Surrogate-model predictions (not calculations).

crystal, space group, theory, remark, result
triclinic Cu₂MgF₆, P1̄, ML-r²SCAN+rVV10 and HSE06, -, electronic part of the relative permittivity (ε_el) 2.28
"amorphous In–Sb–Te (11 at.% In, 42 at.% Sb and 47 at.% Te)", -, ML-r²SCAN+rVV10, a learned potential made the glass, E 23.9 GPa